Estimated by a model fitted to DFT

We ran ML-estimated r2SCAN+rVV10 on orthorhombic PtGe (011) on monoclinic Ga2S3 (010) (remark: this method failed a lab check: work of separation) and found that its W_sep is 0.6 J/m^2.
When P6/mmm YbSi2(11-20) on P-3m1 MgCl2(0001) is calculated with ML-estimated r2SCAN+rVV10 (remark: this method failed a lab check: work of separation), the W_sep is 0.3 J/m^2.
When Pbam Ru5Si3(010) on P-3m1 Ge2As2Te5(0001) is calculated with ML-estimated r2SCAN+rVV10 (remark: this method failed a lab check: work of separation), the W_sep is 1.5 J/m^2.
We ran ML-estimated r2SCAN+rVV10 on tetragonal Ti2N (110) on orthorhombic CaBr2 (100) (remark: this method failed a lab check: work of separation) and found that its W_sep is 0.8 J/m^2.
We ran ML-estimated r2SCAN+rVV10 on orthorhombic NiGe (001) on hexagonal Ta2AlC (0001) and found that its W_sep is 4 J/m^2.
When tetragonal Hf2Si (001) on cubic ThSe (100) is calculated with ML-estimated r2SCAN+rVV10, the W_sep is 2.2 J/m^2.
When Ca(111) on VSi2(0001) (C40 structure) is calculated with ML-estimated r2SCAN+rVV10 (remark: this method has passed no lab check, and failed one on pairs that react), the W_sep is 1.9 J/m^2.
When P-3m1 Sb2Te(0001) on P-3m1 BaMg2P2(0001) is calculated with ML-estimated r2SCAN+rVV10 (remark: this method failed a lab check: work of separation), the W_sep is 0.6 J/m^2.
When hexagonal Zr5Al3C (10-10) on SnSe (010) (Cmcm) is calculated with ML-estimated r2SCAN+rVV10 (remark: this method failed a lab check: work of separation), the W_sep is 1.5 J/m^2.
We ran ML-estimated r2SCAN+rVV10 on the interface between AgMg (110) and MnP-type PdSi (111) (remark: this method has passed no lab check, and failed one on pairs that react) and found that its W_sep is 2.2 J/m^2.
When P4/nmm CuMnAs(001) on Pm-3n Nb3Au(100) is calculated with ML-estimated r2SCAN+rVV10, the W_sep is 3.7 J/m^2.
We ran ML-estimated r2SCAN+rVV10 on orthorhombic ZrSi2 (010) on cubic V3Sn (100) and found that its W_sep is 4 J/m^2.
We ran ML-estimated r2SCAN+rVV10 on R-3c LaCuO3(10-14) on Pnma Ca3AsN(100) (remark: this method failed a lab check: work of separation) and found that its W_sep is 1.6 J/m^2.
We ran ML-estimated r2SCAN+rVV10 on the interface between Cu (111) and bismite-type Bi2O3 (010) (remark: this method failed a lab check: a work of adhesion's change between two substrates) and found that its W_sep is 0.7 J/m^2.
When cubic LaH2 (110) on hexagonal NiSb (10-11) is calculated with ML-estimated r2SCAN+rVV10, the W_sep is 1.8 J/m^2.
When triclinic HfZrO4 (001) [baddeleyite (001)] on tetragonal RbAlF4 (001) is calculated with ML-estimated r2SCAN+rVV10, the W_sep is 0.2 J/m^2.